{"formula": "amorphous Si49As18Se33", "xc": "ML-hybrid DFT (HSE06)", "remark": "a learned potential made the glass", "estimated band gap excluding tail states [eV]": 2.19}
{"formula": "Zr–Al–Ge–O glass (21.8 at.% Zr, 11.3 at.% Al, 2.1 at.% Ge and 64.8 at.% O)", "xc": "ML-r²SCAN+rVV10", "remark": "a learned potential made the glass", "mass per unit volume [g/cm³]": 4.84}
{"formula": "CaIr2", "sg": "Fd-3m", "case": "(111) surface plane", "xc": "ML-RPBE", "adsorption energy of CH3 calculated with the RPBE functional [eV]": 0.40}
{"formula": "CuCo2O4", "sg": "I41/amd", "xc": "ML-r²SCAN+U", "shear elastic modulus [GPa]": 85}
{"formula": "film of TiO2(112) [I41/amd] on Ca2Si(001) [Pnma]", "xc": "ML-r²SCAN+rVV10", "remark": "this method failed a lab check", "W_sep [J m-2]": 1.45}
{"formula": "Al–Li–Sr–O glass (29.8 at.% Al, 10.4 at.% Li, 5 at.% Sr and 54.9 at.% O)", "xc": "ML-r²SCAN+rVV10", "remark": "a learned potential made the glass", "E-modulus [GPa]": 105}
{"formula": "Ta4O5", "sg": "P42/nmc", "case": "neutral vacancy on the Ta sublattice (VTa), Ta-rich limit", "xc": "ML-DFT (r2SCAN)", "E_form [eV]": 2.27}
{"formula": "SrHfSnS5", "sg": "Imma", "xc": "ML-DFT (r2SCAN)", "B_0 [GPa]": 54}
{"formula": "Pm-3n Nb3Au(111) on Pmmn CrSBr(001)", "xc": "ML-r²SCAN+rVV10 with HSE06 band edges", "remark": "this method failed a lab check", "electron Schottky barrier [eV]": 0.36}
{"formula": "GaAs/Ga0.125Al0.875P heterojunction, pseudomorphic on Al0.875Ga0.125Sb(001)", "xc": "ML-HSE06 + SOC", "remark": "this method failed a lab check", "hole barrier from the first layer into the second layer [eV]": 0.61}
{"formula": "Mg2HgSe3", "sg": "Cc", "case": "H interstitial (H(i)), in the growth regime where the defect forms most readily", "xc": "ML-r²SCAN+rVV10 with HSE06 band edges", "remark": "further charges may be stable", "E_form (E_F at midgap) [eV]": 1.26}
{"formula": "Cu2ZnHfS4", "sg": "I-42m", "xc": "ML-r²SCAN and r²SCAN+rVV10", "optical permittivity ε_opt": 7.18}